monolayer GaTe on PdBi2
functional: ML-r2SCAN+rVV10
ideal work of separation (unrelaxed): 0.27 J/m^2

Ir (100)/1L-GeSe contact
functional: ML-r2SCAN+rVV10
ideal work of separation (unrelaxed): 3.39 J/m^2

VTe2/1L-MoSi2N4 contact
functional: ML-r2SCAN+rVV10
ideal work of separation (unrelaxed): 0.29 J/m^2

Os (10-10)/1L-antimonene contact
functional: ML-r2SCAN+rVV10
ideal work of separation (unrelaxed): 3.14 J/m^2

Mo (111)/1L-HfSe2 contact
functional: ML-r2SCAN+rVV10
ideal work of separation (unrelaxed): 1.67 J/m^2

Fe (100)/1L-InSe contact
functional: ML-r2SCAN+rVV10
ideal work of separation (unrelaxed): 3.26 J/m^2

CoSi2 (110)/1L-MoSe2 contact
functional: ML-r2SCAN+rVV10
ideal work of separation (unrelaxed): 0.66 J/m^2

monolayer BiOBr on TaC(100)
functional: ML-r2SCAN+rVV10
ideal work of separation (unrelaxed): 0.47 J/m^2

Co (0001)/1L-antimonene contact
functional: ML-r2SCAN+rVV10
ideal work of separation (unrelaxed): 1.45 J/m^2

monolayer Sb2Te3 on As(0001)
functional: ML-r2SCAN+rVV10
ideal work of separation (unrelaxed): 0.29 J/m^2

IrTe2/1L-phosphorene contact
functional: ML-r2SCAN+rVV10
ideal work of separation (unrelaxed): 0.33 J/m^2

NbC (100)/1L-PdS2 contact
functional: ML-r2SCAN+rVV10
ideal work of separation (unrelaxed): 0.99 J/m^2

Ir (100)/1L-HfS2 contact
functional: ML-r2SCAN+rVV10
ideal work of separation (unrelaxed): 2.03 J/m^2

IrTe2/1L-ZrS2 contact
functional: ML-r2SCAN+rVV10
ideal work of separation (unrelaxed): 0.28 J/m^2

monolayer Bi2Se3 on Nb2CS2
functional: ML-r2SCAN+rVV10
ideal work of separation (unrelaxed): 0.27 J/m^2

Ti3C2Cl2/1L-ZrS2 contact
functional: ML-r2SCAN+rVV10
ideal work of separation (unrelaxed): 0.25 J/m^2